crystal	space group	method	elastic constant C66 [GPa]
Ca2ZnGa	P4/mmm, #123	ML-r2SCAN	39.3
BaMg2N2	I4/mmm, #139	ML-r2SCAN+rVV10	83.6
Sc4NiZr3	P4/mmm, #123	ML-r2SCAN	29.1
Ho2LuNi3Pd3	P-4m2, #115	ML-r2SCAN	51.4